{"formula": "Hf3Ti2In2Au14", "sg": "P-3", "xc": "ML-DFT (r2SCAN)", "formation energy per atom [eV atom⁻¹]": -0.43}
{"formula": "Cu₃MgP₂", "sg": "C2/m", "xc": "ML-DFT (r2SCAN)", "formation energy per atom [eV atom⁻¹]": -0.25}
{"formula": "O₂₄RuSb₁₂TeY₂", "sg": "R3", "xc": "ML-DFT (r2SCAN)", "formation energy per atom [eV atom⁻¹]": -1.61}
{"formula": "Cd₆InO₁₆Tc₃", "sg": "R-3m", "xc": "ML-DFT (r2SCAN)", "formation energy per atom [eV atom⁻¹]": -1.42}